Ba3SrTh2Ta4N12 (space group Ima2, orthorhombic) / ML-DFT (r2SCAN) / hole effective mass: 1.25 m₀
amorphous P–Ta–Si–O (12.2 at.% P, 9.2 at.% Ta, 8.3 at.% Si and 70.2 at.% O) / ML-r²SCAN+rVV10 (remark: a learned potential made the glass) / mass density (ρ): 4.01 g cm⁻³
Ca(H2SO4)2(HSO4)2 (space group P21/c, monoclinic), (010) slab, from the bulk band edges / ML-r²SCAN+rVV10 / IP: 8.70 eV
Tc in Pt at 500 K / ML-DFT (r2SCAN) / ΔG_seg at grain boundaries: 0.01 eV
Ba2La2Hf2Sb2WO18 (space group C2/m) / ML-r²SCAN+rVV10 / me*: 1.69 m₀
Cu2CdGeTe2Se2 (space group Fmm2, orthorhombic), hydrogen in an interstitial position (H_i) / ML-hybrid DFT (HSE06) (remark: further charges may be stable) / (+/0) CTL above the VBM: 0.60 eV
amorphous Sr–Ta–O (22.1 at.% Sr, 16 at.% Ta and 62 at.% O) / ML-r²SCAN+rVV10 (remark: a learned potential made the glass) / E_form: -3.25 eV per atom
NaC (space group Immm), (100) surface / ML-DFT (PBEsol) / surface energy γ: 0.27 J/m²
CsRbAuF6 (space group Cm, monoclinic) / ML-DFT (r2SCAN) / me*: 12.1 m₀
technetium in hexagonal close-packed cobalt at 500 K / ML-DFT (r2SCAN) / ΔG_seg at grain boundaries: -0.22 eV
amorphous Si–Ta–Ti–O–N (22.7 at.% Si, 8.9 at.% Ta, 1.3 at.% Ti, 61.1 at.% O and 6 at.% N) / ML-DFT (r2SCAN) (remark: a learned potential made the glass) / E_form: -2.72 eV per atom
Be26Si3P16 (space group C222), (010) surface / ML-DFT (r2SCAN) / IP: 4.52 eV